Machine-learning estimates, not calculations

| crystal | functional | remark | work of separation W_sep [J/m^2] |
|---|---|---|---|
| film of orthorhombic YGe(111) on hexagonal MoTe2(0001) | surrogate r²SCAN+rVV10 | this method failed a lab check: work of separation | 0.56 |
| film of Heusler Co2FeSi(111) on cubic GaP(111)B | surrogate r²SCAN+rVV10 | this method failed a lab check: work of separation | 3.9 |
| film of cubic BaNbO3(110) on antifluorite K2Te(110) | surrogate r²SCAN+rVV10 | this method failed a lab check: work of separation | 0.82 |
| film of β-K2SO4(100) on rhombohedral Ba3As2O8(0001) | surrogate r²SCAN+rVV10 | - | 0.68 |